Machine-learning estimates, not calculations

Q: What does estimated r2SCAN+rVV10 give for TiC(100) on Rh2S3(100) (remark: this method failed a lab check: work of separation)?
A: The interfacial work of separation is 1.7 J m⁻².

Q: What does estimated r2SCAN+rVV10 give for Pm-3m LaZn(110) on Pm-3m Cu3Au(111)?
A: The interfacial work of separation is 2.5 J m⁻².

Q: What does estimated r2SCAN+rVV10 give for La2O2S(0001) on BaSiO3(001)?
A: The interfacial work of separation is 0.8 J m⁻².

Task: estimate the estimated r2SCAN+rVV10 result for P-6m2 LiPd(0001) on P63/mmc Zn(0001).
Answer: interfacial work of separation 2.2 J m⁻²

Q: What does estimated r2SCAN+rVV10 give for Pd3Sn(111) on CuScO2(10-10) (remark: this method failed a lab check: work of separation)?
A: The interfacial work of separation is 0.9 J m⁻².

Task: estimate the estimated r2SCAN+rVV10 result for Zr3GeO8(001) on ZnO2H2(101).
Answer: interfacial work of separation 0.9 J m⁻²

Q: What does estimated r2SCAN+rVV10 give for Fm-3m Yb(111) on Fddd InOF(100) (remark: this method failed a lab check: work of separation)?
A: The interfacial work of separation is 3.1 J m⁻².

Q: What does estimated r2SCAN+rVV10 give for CuAl2-type W2B(101) covered by Ba(110) (remark: this method has passed no lab check, and failed one on pairs that react)?
A: The interfacial work of separation is 2.2 J m⁻².

Task: estimate the estimated r2SCAN+rVV10 result for Zr9S2(101) on CaTi2O4(001).
Answer: interfacial work of separation 2.4 J m⁻²

Q: What does estimated r2SCAN+rVV10 give for GaP(111)B on NaTmS2(0001)?
A: The interfacial work of separation is 0.9 J m⁻².

Task: estimate the estimated r2SCAN+rVV10 result for Cr5B3(001) on Cu3VS4(100) (remark: this method failed a lab check: work of separation).
Answer: interfacial work of separation 3.1 J m⁻²

Q: What does estimated r2SCAN+rVV10 give for Sb(0001) on Bi2O2S(110) (remark: this method failed a lab check: work of separation)?
A: The interfacial work of separation is 0.3 J m⁻².

Q: What does estimated r2SCAN+rVV10 give for CoAl(111) on CrB4(001)?
A: The interfacial work of separation is 4.4 J m⁻².

Q: What does estimated r2SCAN+rVV10 give for Al(111) on Ta2Si(112) (CuAl2 structure) (remark: this method has passed no lab check, and failed one on pairs that react)?
A: The interfacial work of separation is 3 J m⁻².

Task: estimate the estimated r2SCAN+rVV10 result for MoN(11-20) on ZrTe3(001).
Answer: interfacial work of separation 1.4 J m⁻²

Q: What does estimated r2SCAN+rVV10 give for Ag(111) on PtGeSe(010) (remark: this method failed a lab check: work of separation)?
A: The interfacial work of separation is 1.3 J m⁻².